Estimates, from a fitted model

Columns: ML-estimated volume modulus [GPa]; ML-estimated formation enthalpy [eV/atom]
La0.12Ca0.88MnO3, 180 -2.63
Zn0.87Co0.13S, 75 -0.94
Mo6SmSe8, 77 -0.81
LaAlS3, 81 -1.94
MnGa2 (P63/mmc, no. 194), 78 -0.19
BaBiBrO2 (I4/mmm, no. 139), 40.3 -2.11
LiP0.04V0.96S2 (P-3m1, no. 164), 69 -1.30
Eu3Mg4TiSb3O18, 149 -2.79
YbMn2Bi2, 39.2 -0.36
LuMo12, 240 -0.01
Sm0.1Ce1.9O3, 116 -3.77
zinc hexafluorozirconate, 13.5 -3.53
Mg2O5Se, 81 -2.10
CuK2SO5, 37.8 -1.77
Y0.23Lu0.77, 45.6 -0.11
Ta2FeNi, 226 -0.21
CsYbFe4As4, 54 -0.51
CeLi3B, 25.7 -0.19
BO, 43.1 -2.08
Ca2Si3, 62 -0.43
Ti5SiAl2 (I4/mcm), 122 -0.54
Ag2Y8O13, 136 -3.38
Co2CO3, 99 -1.17
Ti0.97Zr0.03S2, 45.2 -1.45
Ag2IAsO3, 43.6 -0.84
LiDySi, 65 -0.64
IrB2, 311 -0.17
AlCu3, 131 -0.18
HTi0.0196C0.9604, 7.4 0.03
Sb6Cl7 (Pnnm, no. 58), 17.4 -0.62
Ca4Cd6As3P2I5, 36.6 -0.94
Zn(AlGe)2, 69 -0.11